Rough figures, taken from calculations and perturbed at random

approximate HSE06 predicts that a complex of a nitrogen atom occupying a selenium site and a vacant zinc site in zinc-blende ZnSe (space group F-43m) (remark: the host may rearrange around N_Se–v_Zn(+1); N_Se–v_Zn can rearrange into a lower defect) has a E(+1/-2) − E_VBM of 0.18 eV.
approximate HSE06 gives one Li atom in place of a host Al atom in the first coordination shell of the V_N defect in wurtzite AlN (space group P63mc) a +2/+1 level, VBM-referenced of 0.19 eV.
approximate HSE06 predicts that a complex of a H atom at an interstitial site and a H interstitial in rhombohedral LaAlO3 has a transition level above valence band (+2/0) of 2.94 eV.
approximate HSE06 gives the nearest-neighbour pair of the O_i defect and Si substituting for Y in C-type Y2O3 a transition level above valence band (-1/-3) of 4.98 eV.
approximate HSE06 gives a nearest-neighbor pair of substitutional Sr on the Hf sublattice and a Sc atom occupying a Hf site in HfO2 (space group Pca21) an energy of the 0/-1 transition above the valence band top of 1.39 eV.
approximate HSE06 gives a nearest-neighbor pair of a H_i interstitial and a Ge atom occupying a Ga site in wurtzite GaN a (+2/0) level measured from the valence band maximum of 1.64 eV.
approximate HSE06 gives the nearest-neighbour configuration of the Mg-on-Al substitution and Cl occupying one O site in α-Al2O3 (remark: Cl_O–Mg_Al(-2) has rearranged away from the named sites; the host may rearrange around Cl_O–Mg_Al(-2); at or just beyond a band edge in HSE06) a 0/-2 charge-state transition energy above the VBM of 8.03 eV.
approximate HSE06 predicts that the La_Zr-V_O complex in HfZrO4 (space group Pc) (an ordered alloy) has a ε(-1/-3) − E_V of 5.1 eV.